Estimated by a model fitted to DFT

| compound | space group | system | theory | result |
|---|---|---|---|---|
| HfZrO4 | Pc | Ta on Hf's site next to Zn on Hf's site, an ordered alloy | ML-predicted HSE06 | pair binding energy (positive if bound) for Ta<sub>Hf</sub> (q = +1) + Zn<sub>Hf</sub> (q = -2) → (Ta<sub>Hf</sub>-Zn<sub>Hf</sub>) (q = -1) 0.54 eV |
| h-BN | P63/mmc | F on N's site next to Ga on B's site | ML-estimated HSE06 | pair binding energy (positive if bound) for F<sub>N</sub> (q = +1) + Ga<sub>B</sub> (q = 0) → (F<sub>N</sub>-Ga<sub>B</sub>) (q = +1) 2.2 eV |
| baddeleyite (zirconium(IV) oxide) | - | Zn-Al pair (Zn<sub>Zr</sub>–Al<sub>Zr</sub>) | estimated HSE06 | pair binding energy (positive if bound) for Al<sub>Zr</sub> (q = -1) + Zn<sub>Zr</sub> (q = 0) → (Al<sub>Zr</sub>-Zn<sub>Zr</sub>) (q = -1) 1.15 eV |
| wurtzite gallium mononitride | - | Fe-C pair (Fe<sub>i</sub>–C<sub>i</sub>) | surrogate HSE06 | pair binding energy (positive if bound) for neutral pair from neutral constituents 1.54 eV |